Machine-learning estimates, not calculations

Crystal  Symmetry  Case  Theory  Result
4H-SiC  P63mc  O on C's site next to interstitial Cl  ML-HSE06  pair binding energy for (O_C–Cl_i)[3+] formed from O_C[2+] + Cl_i[+] (positive = bound) -0.64 eV
wurtzite BeO  -  vacancy-iron pair (V_Be–Fe_Be)  ML-HSE06  pair binding energy for Fermi level at the valence band maximum (positive = bound) -0.44 eV
ZnTe  F-43m  Ta on Zn's site next to interstitial N  ML-estimated HSE06  pair binding energy for Fermi level at the conduction band minimum (positive = bound) 0.07 eV
diamond cubic Si  Fd-3m  interstitial H next to interstitial Na  surrogate HSE06  pair binding energy for (H_i–Na_i)[2+] formed from H_i[+] + Na_i[+] (positive = bound) -0.32 eV